Formula	Space group	System	Functional	Remark	Result
ditantalum silicide (Ta$_{2}$Si)	I4/mcm	(111) facet	ML-r²SCAN	-	E$_{vac}$ − E$_{F}$ 4.18 eV
NaTaO$_{3}$/CaSnO$_{3}$, (001) orientation, at the in-plane lattice constant of YInO$_{3}$	-	-	an ML model of a dielectric-dependent hybrid + SOC	this method failed a lab check	conduction-band edge of CaSnO$_{3}$ above that of NaTaO$_{3}$ 0.03 eV
C11Cl4O3S2	P21	-	ML-r²SCAN+rVV10	-	hole effective mass 6.0 mₑ
Ge$_{26}$P$_{36}$Se$_{38}$ glass	-	-	ML-r²SCAN	a learned potential made the glass	ε(0) 12.5
Mo$_{2}$O$_{11}$P$_{2}$	Pnma	point defect Au$_\text{i}$	ML-DD-RSH-CAM	further charges may be stable	(1+/0) charge transition level above the VBM 4.62 eV
SnUS	P4/nmm	-	ML-r²SCAN	-	bulk resistivity at room temperature 50 μΩ·cm
non-crystalline Ga$_{56}$Sn$_{38}$Al$_{6}$	-	-	ML-r²SCAN+rVV10	a learned potential made the glass	tensile modulus 58 GPa
Zn$_{2}$Ti$_{2}$BaGe	Pnma	-	ML-r²SCAN	-	incompressibility 61 GPa
boron carbide (B$_{4}$C)	Cm	point defect F$_\text{i}$, at the defect's most favorable μ limit	ML-r²SCAN with HSE06 band edges	further charges may be stable	formation energy (E$_{F}$ = E$_{g}$/2) 4.32 eV
Ag$_{4}$VMnO$_{8}$	Pbcn	point defect Ag$_\text{Mn}$	ML-r²SCAN with HSE06 band edges	further charges may be stable	(1+/0) charge transition level above the VBM 0.39 eV
52.7Al2O3·35.1SiO2·12.2TiO2 glass	-	-	an ML model of a learned potential	-	mass density 2.79 g cm⁻³
Au$_{2}$AgZrCaSr	I-4m2	-	ML-r²SCAN	-	incompressibility 63 GPa
crystalline WN on amorphous ZrO2 with 4.5 O/nm² between them	-	-	ML-r²SCAN	a learned potential made the glass; this method failed a lab check	metal gate effective work function 4.56 eV
Si$_{12}$As$_{19}$Sb$_{3}$Se$_{17}$S$_{49}$ glass	-	-	ML-r²SCAN+D3	a learned potential made the glass	ΔE$_{form}$ -0.25 eV/atom
V$_{4}$MnK$_{2}$O$_{12}$	P2$_{1}$/c	point defect Va$_\text{V}$	ML-r²SCAN with HSE06 band edges	further charges may be stable	(0/1-) charge transition level above the VBM 1.50 eV
Zr$_{2}$HfCa$_{3}$N$_{6}$	C2/m	point defect Pr$_\text{Ca}$, at the defect's most favorable μ limit	ML-r²SCAN with HSE06 band edges	further charges may be stable	formation energy (E$_{F}$ = E$_{g}$/2) -0.79 eV